Surrogate-model predictions

Formula	System	Method	Result
rutile (TiO2)	Ge_Ti-Al_Ti complex	estimated HSE06	Eb for Al_Ti′ + Ge_Ti^{×} -> (Al_Ti-Ge_Ti)′ (positive if bound) -0.05 eV
alpha-GaN	W_Ga-Al_Ga complex	estimated HSE06	Eb for Al_Ga^{×} + W_Ga^{•} -> (Al_Ga-W_Ga)^{•} (positive if bound) -0.03 eV